# Approximate values from a learned model for materials that may not exist (not simulated directly)

We ran ML-DFT (r2SCAN) on Hf2MnZn2Fe14Ge (Pm-3m) and found that its predicted bandgap is 0.00 eV.
When Rb2NaBi (Cmcm) is calculated with ML-DFT (r2SCAN), the predicted bandgap is 0.37 eV.
When BaY3O6 (Cmcm) is calculated with ML-DFT (r2SCAN), the predicted bandgap is 0.00 eV.
We ran ML-r²SCAN+U on AuU(GaS4)2 (P21/m) and found that its predicted bandgap is 0.45 eV.
When Tb5Sb3 (P63/mcm) is calculated with ML-r²SCAN+rVV10 (remark: 4f levels left out), the predicted bandgap is 0.00 eV.
When PdAu4Zn4 (I4/mmm) is calculated with ML-DFT (r2SCAN), the predicted bandgap is 0.00 eV.
When Mn3In2FeMo24Pt9 (R3m) is calculated with ML-DFT (r2SCAN), the predicted bandgap is 0.00 eV.
When TlGa13Te20 (R3) is calculated with ML-r²SCAN+rVV10, the predicted bandgap is 1.13 eV.